# A fitted model's guesses (not simulated directly)

With ML-r2SCAN+rVV10, we obtain for Cs<sub>9</sub>Sc<sub>7</sub>TlAg<sub>7</sub>I<sub>5</sub>Cl<sub>35</sub> in P-1 a predicted VBM–CBM gap of 1.08 eV.

With ML-r2SCAN, we obtain for YAl2CrInIr2 in P21/m a predicted VBM–CBM gap of 0.00 eV.

With ML-r2SCAN, we obtain for Ca2Eu2Mg3Ag4 in P4/mbm a predicted VBM–CBM gap of 0.00 eV.

With ML-r2SCAN+rVV10, we obtain for C5H4Br2N4 in P21/c a predicted VBM–CBM gap of 3.23 eV.

With ML-r2SCAN+rVV10, we obtain for Hf(TeO3)2 in R-3 a predicted VBM–CBM gap of 3.84 eV.

With ML-PBEsol, we obtain for TaW2Si6 in Fmm2 a predicted VBM–CBM gap of 0.00 eV.

With ML-r2SCAN, we obtain for BaGe2O4 in R-3 a predicted VBM–CBM gap of 3.34 eV.

With ML-TASK, we obtain for TmAuO3 in Pbcm (remark: 4f levels left out) a predicted VBM–CBM gap of 2.43 eV.